Estimates, from a fitted model

# ML-estimated linear thermal expansivity [10⁻⁶/K]; ML-estimated highest phonon frequency [meV]; ML-estimated bulk modulus [GPa]; ML-estimated thermal conductivity [W/m·K]
Mn0.1Fe0.9, 12.3 38.6 140 35.7
BaLa4O15Si4, 8.9 122 110 2.15
TiCu2O4, 9.5 95.4 110 3.55
Nd0.75Pr0.25, 12.6 15.0 32 9.7
BaHfF6 (barium hexafluorohafnate), 17.5 71.6 50 2.08
CrGaTeO6, 6.1 98.5 200 8.9
Gd3In2O9Y, 8.3 78.2 150 4.21
B2SiZr5, 8.3 68.3 140 14.8
Cs0.9K0.1F, 33.9 22.7 25 0.62
NaO6ScW2, 8.7 97.4 170 5.00
Na0.94Rb0.06F, 33.2 34.8 46 7.7
Eu2O7Te2 (Fd-3m), 10.1 87.4 90 2.76
Al3BO6, 5.0 174 170 7.1
Al2Ge3Mg3O12, 6.7 113 160 4.30
Ge2Y, 14.4 29.7 76 14.3
Ir0.8645Cu0.0455Se2, 9.7 32.1 110 3.71
Y3NbFe4O13, 8.1 93.2 170 3.25
Ti0.9Ga0.1, 10.1 35.3 110 7.4
Ca8Ga16Ge30, 14.3 33.9 60 12.0
STe, 27.9 39.2 17 1.91
Y3LuO6, 8.2 76.6 150 8.4
Ba2MoO6Sr, 10.9 99.0 110 1.55
Ag2As2Bi2O7, 14.1 90.0 45 0.77
CoO4Sc2, 8.3 83.3 180 6.8